Approximate values from a learned model

crystal, functional, remark, Young modulus [GPa]
non-crystalline yttrium aluminum oxynitride (Y0.86Al0.14O1.091N0.273), ML-r2SCAN+rVV10, a learned potential made the glass, 111
non-crystalline Si0.83Al0.09P0.08O2, ML-r2SCAN+rVV10, a learned potential made the glass, 68
a-Co0.65P0.23Hf0.12, ML-r2SCAN meta-GGA, a learned potential made the glass; the modulus is about 15% above a fully relaxed glass's, 169
non-crystalline La0.62Mg0.31Si0.07O1.38, ML-r2SCAN+rVV10, a learned potential made the glass, 86